Q: What does ML-r²SCAN+rVV10 give for magnesium copper selenide (Mg₂CuSe₃) [Cc]?
A: The predicted least direct gap slope with log volume is -0.22 eV.